Estimates for ideal, clean interfaces

crystal	functional	remark	work of separation [J/m²]
Ti3Al(0001) on a ZnGa2O4(111) substrate	estimated r2SCAN+rVV10	this method failed a lab check: work of separation	3.54
Be(0001) on an YPt3(100) substrate	estimated r2SCAN+rVV10	-	4.59
FeNi3(110) on a Zr3AlN(021) substrate	estimated r2SCAN+rVV10	-	4.38
Pm-3m LaPb3(111) on Immm Rb2PtS2(011)	estimated r2SCAN+rVV10	this method failed a lab check: work of separation	0.54